{"formula": "HfMo2 on 4H-SiC(000-1)", "xc": "ML-r²SCAN with HSE06 band edges", "remark": "this method failed a lab check", "n-type SBH [eV]": 1.55}
{"formula": "AlGaAs2(001)–VSb2 interface", "xc": "ML-r²SCAN with HSE06 band edges", "remark": "this method failed a lab check", "n-type SBH [eV]": 1.05}
{"formula": "AlGaN2(10-10)–Sc3Si5 interface", "xc": "ML-r²SCAN with HSE06 band edges", "remark": "this method failed a lab check", "n-type SBH [eV]": 1.51}
{"formula": "InGaP2(001)–Sc2Pt interface", "xc": "ML-r²SCAN with HSE06 band edges", "remark": "this method failed a lab check", "n-type SBH [eV]": 0.58}
{"formula": "ZnSe(110)–HfNi2Si2 interface", "xc": "ML-r²SCAN with HSE06 band edges", "remark": "this method failed a lab check", "n-type SBH [eV]": 0.92}
{"formula": "MoNi3 on InGaP2(001)", "xc": "ML-r²SCAN with HSE06 band edges", "remark": "this method failed a lab check", "n-type SBH [eV]": 0.86}
{"formula": "InP(110)–TiPt3 interface", "xc": "ML-r²SCAN with HSE06 band edges", "remark": "this method failed a lab check", "n-type SBH [eV]": 0.33}
{"formula": "c-BN(110)–Sc2Pt interface", "xc": "ML-r²SCAN with HSE06 band edges", "remark": "this method failed a lab check", "n-type SBH [eV]": 3.19}